Sc3IrZn (space group Fmmm) by ML-r2SCAN meta-GGA → lowest plasmon frequency 13.2 eV
Ba4 Ca18 La3 Sr2 (space group Cmmm, #65) by ML-r2SCAN meta-GGA → lowest plasmon frequency 7.0 eV